Within ML-r2SCAN, PdScSe₄ (space group P2₁/c) is found to have a maximum plasma frequency of 3.15 eV.

NbNH₃F₄ (space group P1̄) was studied in ML-r2SCAN, where its r2SCAN Eg w/o SOC equals 1.45 eV.